Values estimated by a neural network for known or invented materials.

[ML-r2SCAN+rVV10] amorphous Ni51Hf26Nb23 oxynitride with 15% N (remark: a learned potential made the glass): formation energy = -2.38 eV/atom
[ML-r2SCAN+rVV10] melt-quenched amorphous Zr0.48Y0.45Al0.07O1.74 (remark: a learned potential made the glass): formation energy = -3.74 eV/atom
[ML-r2SCAN meta-GGA] a-Ca0.72Hf0.15Pb0.13 (remark: a learned potential made the glass): formation energy = 0.03 eV/atom
[ML-r2SCAN+rVV10] melt-quenched amorphous Ta0.61La0.3Hf0.09O2.155 (remark: a learned potential made the glass): formation energy = -3.35 eV/atom